ML-DFT-HSE06 predicts that zinc on the thulium site (ZnTm) in ZnTm2O4 (space group Fd-3m, no. 227) (remark: further charges may be stable; 4f levels left out) has a transition level above valence band (+1/0) of 0.42 eV.
ML-DFT-HSE06 gives BaNb2O6 (space group Pbcn, no. 60) a shear modulus of 42.1 GPa.
ML-DFT-r2SCAN predicts that GaPr3V4O16 (space group P-4m2, no. 115) (remark: 4f levels left out) has a predicted band gap of 3.31 eV.
ML-r²SCAN+U predicts that FeGaTiO5 (space group Cmc21, no. 36) (at T = 300 K) has an isotopically pure lattice thermal conductivity of 8.2 W/(m K).
ML-DFT-r2SCAN gives the Lu3Si5/Ga2AsP (110) interface an interface energy of 0.04 J/m².
ML-DFT-HSE06 predicts that Ba3Hf4Ta4O21 (space group P3c1) has a predicted band gap of 5.00 eV.
ML-r²SCAN+rVV10 gives amorphous Hf44Ta29Ti27 oxide (remark: a learned potential made the glass) a formation energy of -3.40 eV/atom.
ML-DFT-r2SCAN gives Sb-doped Co at 400 K a free energy of segregation to grain boundaries of -0.70 eV.
ML-DFT-r2SCAN predicts that largely disordered Ni3Zr on amorphous ZrO2 (remark: a learned potential made the glass; this method failed a lab check) has an effective work function of 3.81 eV.
ML-DFT-HSE06 gives YScO3(010) (space group C2/m, no. 12) (from the bulk band edges) an ionization energy of 5.73 eV.
ML-DFT-r2SCAN predicts that Sn7Pd21PbAu3 (space group P4/mmm) has a bulk modulus of 155 GPa.
ML-r²SCAN+U predicts that Ag2Zn3Cl8 (space group R-3m, no. 166) has a mean electron mass of 0.37 m_e.
ML-DFT-r2SCAN predicts that CuPtIrS4(013) (space group Imma, no. 74) has a surface energy of 0.97 J/m2.
ML-r²SCAN+rVV10 gives AgGe2SbSe4 (space group R3m) a bulk modulus of 50.0 GPa.
ML-DFT-r2SCAN gives YCu5 on H-terminated diamond(110) an interface energy of 0.41 J/m².
ML-r²SCAN+rVV10 predicts that Pd (111) deposited on VB (101) (remark: this method failed a lab check) has a work of separation of 4.32 J/m².
ML-DFT-r2SCAN gives the WIr/c-BN (001) interface an interface energy of 4.41 J/m².
ML-DFT-r2SCAN predicts that Fe2Si3 (space group Im-3) has a plasma frequency of 1.00 eV.
ML-HSE06 + SOC predicts that a CdTe/Hg0.125Zn0.375Cd0.5Te heterostructure (substrate: CdTe(001)) (remark: this method failed a lab check) has an electron barrier from the first layer into the second of -0.05 eV.
ML-DFT-r2SCAN predicts that RbSr2(HPO4)(PO4) (space group P-1) has a mean electron mass of 0.49 m_e.
ML-DFT-r2SCAN gives the neutral sulfur vacancy (VS) in Ba5In4Te4S7 (space group Imm2, no. 44) (μ_S at the S-rich limit) a defect formation energy of 2.04 eV.
ML-DFT-r2SCAN gives La6RhZn(100) (space group I4/mmm, no. 139) a work function of 2.85 eV.
ML-DFT-r2SCAN predicts that Ge2AsO6 (space group P42/mnm) has a plasma frequency of 2.69 eV.
ML-r²SCAN+rVV10 with HSE06 band edges gives the LuPd (100)/cubic GeTe (100) contact (remark: this method failed a lab check) an electron barrier of 0.30 eV.
ML-r²SCAN with hybrid band edges gives a-Hf0.6Sr0.4O1.6 in contact with Si (remark: a learned potential made the glass; this method failed a lab check) an electron barrier of 1.55 eV.
ML-r²SCAN+rVV10, from the Fermi surface predicts that Sr2AuTe (space group Cmcm, no. 63) has a mean plasma frequency of 2.75 eV.
ML-r²SCAN+rVV10 predicts that ScAgS2(100) (space group P-421m, no. 113) has an ionization energy of 6.00 eV.
an ML model of a dielectric-dependent hybrid + SOC predicts that a NaTaO3/CaSn0.5Ge0.5O3 heterostructure (substrate: GdScO3(001)) (remark: this method failed a lab check) has a hole barrier from the first layer into the second of 0.30 eV.
ML-r²SCAN+rVV10 gives a-In5Si72S23 (remark: a learned potential made the glass) a density of 2.96 g/cm³.
ML-DFT-r2SCAN gives Ba-doped Cu at 700 K a free energy of segregation to grain boundaries of -2.29 eV.
ML-r²SCAN+rVV10 gives a-Sb16As17Se67 (remark: a learned potential made the glass) a formation energy of -0.06 eV/atom.
ML-DFT-r2SCAN predicts that BeSe (space group P42/mnm, no. 136) has a bulk modulus of 71 GPa.